About these data: all values are estimated by a machine-learned model of the named method and are neither calculated nor measured. Some random noise has been added.

The table lists the ML-estimated HSE06 binding energy (positive if they attract) (between neutral defects) for the Re–Hf complex (Re_{Ge}–Hf_{i}) in diamond-cubic germanium (Fd-3m, No. 227) as 2.4 eV.
The predicted interstitial binding energy (relative to the existing neutral cluster and a distant neutral interstitial, positive if bound) for a cluster of two Be substituted next to a vacancy in Si after capturing the Ru interstitial, using ML-estimated HSE06, is 2.5 eV.
Within the ML-estimated HSE06 approximation, the binding energy (positive if they attract) (between neutral defects) for Ca on Si's site next to Cd on Ge's site in zinc-blende SiGe (F-43m, an ordered alloy) takes the value 1.8 eV.
At the ML-estimated HSE06 level, the association energy (positive means attraction) for neutral pair from neutral constituents for a Br–Zr defect pair (Br_{Ge}–Zr_{i}) in zinc-blende SiGe (an ordered alloy) is 2.83 eV.
Based on ML-estimated HSE06, the pair binding energy (neutral defects, > 0 is attractive) for interstitial B next to interstitial Zn in diamond-cubic Ge (Fd-3m) is estimated at 1.8 eV.
Modelling the platinum–nitrogen complex (Pt_{Ge}–N_{i}) in germanium with ML-estimated HSE06, one finds that the complex binding energy (neutral defects, positive means attraction) is 1.5 eV.
ML-estimated HSE06 | Nb$_{\mathrm{i}}$-Re$_{\mathrm{Ge}}$ in zinc-blende Si$_{0.5}$Ge$_{0.5}$ (an ordered alloy) | association energy for neutral pair from neutral constituents (positive if bound) | 2.00 eV
For vanadium substituting for germanium adjacent to boron substituting for germanium in zinc-blende Si0.5Ge0.5 (F-43m, ordered mixed crystal), we find the ML-estimated HSE06 binding energy (positive if they attract) (between neutral defects) to be 1.1 eV.
If ML-estimated HSE06 is used for gold on the silicon site paired with oxygen on the germanium site (Au_Si–O_Ge) in zinc-blende Si0.5Ge0.5 (F-43m, long-range-ordered alloy), the resulting binding energy Eb (> 0 is attractive) for neutral defects is 1.4 eV.
Q: What is the ML-estimated HSE06 interstitial trapping energy (energy before capture minus energy after, neutral charge states throughout) for interstitial Ag held at a cluster of two Zn substituted next to a vacancy in diamond-cubic Ge (Fd-3m)? A: about 3.1 eV.
